{"compound": "BiZr₇W₁₆O₆₄", "space_group": "R3", "method": "ML-r²SCAN", "estimated band gap [eV]": 1.0}
{"compound": "NdAl₁₀Ag₈", "space_group": "I4̄2m", "system": "neutral missing Al atom, Al-rich limit", "method": "ML-r²SCAN", "formation enthalpy [eV]": 0.5}